Surrogate-model predictions for possibly hypothetical materials:

Crystal; Theory; Remark; Static dielectric constant
amorphous (SiO2)0.596(MgO)0.281(K2O)0.124; ML-DFT (r2SCAN); a learned potential made the glass; 6.23